Estimated by a model fitted to DFT

| Crystal | System | Method | Binding energy (positive if they attract) (Ti_Sn(0) + v_Sn(0) → Ti_Sn–v_Sn(0)) [eV] |
|---|---|---|---|
| rutile SnO2 | Ti_Sn-V_Sn pair | ML-predicted HSE06 | 1.02 |